The following values are all machine-learning estimates of the named functional's results, rather than calculations or measurements. Some random noise has been added.

Entry for a monovacancy with four P substituted in its first shell in diamond-cubic Ge after capturing an extra Ta atom between lattice sites (remark: all defects neutral): ML-predicted HSE06 binding energy of the added interstitial = 2.9 eV.
The ML-predicted HSE06 binding energy (positive if they attract) (between neutral defects) for the C-Pd pair (C_Se–Pd_i) in 2H-tungsten diselenide is about 2.1 eV.
The value we adopt for the ML-predicted r2SCAN+rVV10 relaxed work of separation (impurity left on the energetically preferred surface) of Ta3N5(110) coated with Mo(110), with 4.4e14 atoms/cm² of H at the boundary (remark: this method failed its lab check) is 2.08 J m-2.
Next is a Sb substitutional paired with N at an interstitial site (Sb_{Ge}–N_{i}) in germanium, where ML-predicted HSE06 puts the pairing energy (neutral pair from neutral constituents, energy released on pairing) at 0.7 eV.
Estimated dopant segregation energy (positive if the dopant prefers the semiconductor interior to every interface site) for the Ca2N (relaxed from COD 2200084)/Si(111) interface with a single Bi atom replacing Si (remark: an idealized interface) (ML-predicted r²SCAN): -1.18 eV.
Note that the ML-predicted r²SCAN relaxed separation energy per unit area for Pt(001) on C54-type TiSi2(001) with Cl at 0.87 monolayer coverage where the two meet (remark: not checked against measurements) is 0.2 J m-2.
For the work of separation (relaxed, with the impurity staying on whichever surface gives the lower energy) of TiN(001) coated with Ni(001), with 3.7e14 N atoms per square centimetre at the boundary (remark: this method has passed no lab check, and failed one on pairs that react), ML-predicted r2SCAN+rVV10 yields 2.0 J m-2.
Going by ML-predicted r2SCAN+rVV10, the work of separation (relaxed, with the impurity staying on whichever surface gives the lower energy) for the Mo(110)/Sr-terminated SrHfO3(010) interface with 10.5 atoms/nm² of Zr (remark: this method failed a lab check: a work of adhesion's change between two substrates) should be 1.42 J m-2.
The predicted impurity-modified work of separation for the TiN(001)-on-C-terminated W2C(110) interface carrying an amount of O equivalent to 1/3 ML (remark: this method has passed no lab check, and failed one on pairs that react), using ML-predicted r2SCAN+rVV10, is 1.6 J m-2.
System: a dopant-vacancy complex of composition S3BiV in diamond cubic Si; functional: ML-predicted HSE06; total binding energy (fully separated minus clustered, neutral charge states throughout): about 10.29 eV.
Next is one Cl atom in an interstitial position bound to a single Al4V defect in diamond-cubic Ge, where ML-predicted HSE06 puts the trapping energy (energy released when the neutral cluster binds one more neutral interstitial) at about 4.9 eV.
According to ML-predicted HSE06, the total neutral-cluster binding energy for the dopant-decorated vacancy InAlV in diamond-cubic germanium (Fd-3m) equals 1.8 eV.
The value we adopt for the ML-predicted r2SCAN+rVV10 relaxed separation work (lower of the values for leaving the impurity on the film or on the substrate) of baddeleyite-type HfO2(001) covered first with 8.8 atoms of H per square nanometre and then with Ru(0001) (remark: this method failed a lab check: a work of adhesion's change between two substrates) is 1.3 J m-2.
